Surrogate-model predictions

| Compound | Space group | Case | Theory | Pair binding energy (Ca_Hf(0) + I_O(+1) → Ca_Hf–I_O(+1)) [eV] |
|---|---|---|---|---|
| monoclinic HfO2 | P21/c | Ca on the Hf site next to I in place of one O atom | estimated HSE06 | 2.3 |